* Ca2GeTe4 [Fd-3m], (311) surface: ML-r2SCAN+rVV10 γ_surf 0.4 J m⁻²
* BiGaO3 [Cmc21]: ML-r2SCAN+rVV10 bulk modulus K 93 GPa